Q: What does ML-HSE06 give for Cs1 K1 S1 Se1 Te1 (space group P$\bar{1}$)?
A: The estimated band-gap energy is 1.65 eV.

Task: estimate the ML-r²SCAN+rVV10 result for Cs4 Hg1 Sb2 (space group R$\bar{3}$m).
Answer: effective mass of electrons 0.32 m_e